Approximate values from a learned model for known or invented materials (not first-principles results):

hexagonal Nb4AlC3(0001) on a cubic BN(110) substrate by ML-r²SCAN+rVV10 (remark: this method failed a lab check) → work of separation per unit area 2.77 J/m²
I-42d MgGeAs2(100) on Pm-3m BaSnO3(100) by ML-r²SCAN+rVV10 (remark: this method failed a lab check) → work of separation per unit area 1.57 J/m²
Ca/c-BN(001) interface by ML-r²SCAN with HSE06 band edges (remark: this method failed a lab check) → ΦBn 3.33 eV
Sc in P63/mmc, dilute Si solute by ML-DFT (r2SCAN) → heat of solution with respect to the pure elemental solute -1.39 eV
Mg1 Mo2 O7 in P2_1/c by ML-DFT (r2SCAN) → r2SCAN electronic dielectric constant 2.90
Si0.6Ta0.31Y0.09O2.11 glass by an ML model of a learned potential → ρ_mass 4.00 g/cc
Bi1 Mg1 O5 V1 (001) in P2_1/c by ML-DFT (r2SCAN) → ionization potential (IP) 7.02 eV
Al0.63Ta0.37O1.87 glass by an ML model of a learned potential → ρ_mass 5.05 g/cc
MgSTe (Te content 81.25%)–InAlSb (In content 56.25%) heterointerface, pseudomorphic on InSb(110) by ML-HSE06 + SOC (remark: this method failed a lab check) → VBM of MgS0.1875Te0.8125 relative to In0.5625Al0.4375Sb -1.37 eV
amorphous P14Ga10Se76 by ML-r²SCAN with HSE06's shift (remark: a learned potential made the glass; this method failed a lab check) → estimated Eg (Tauc) 1.45 eV
Ge7 O16 Ti1 in Cmmm by ML-DFT (r2SCAN) → formation energy per atom -2.01 eV/atom
Nb4TaTe4 in Cm by ML-DFT (r2SCAN) → shear modulus G 32.9 GPa
Be1 Mn2 O5 in Cmcm by ML-r²SCANh → total (electronic + ionic) dielectric constant 13.1
Ga2 O5 P1 (1-11) in P-1, from the bulk band edges by ML-hybrid DFT (HSE06) → ionization potential (IP) 8.29 eV
trigonal Te(10-10) on a cubic BAs(111)B substrate by ML-r²SCAN+rVV10 (remark: this method failed a lab check) → work of separation per unit area 1.03 J/m²
Ag1 Be3 Mo1 O5 in P-1 by ML-DFT (r2SCAN) (remark: without LO-TO splitting) → maximum zone-center phonon frequency (no LO-TO splitting) 883 cm⁻¹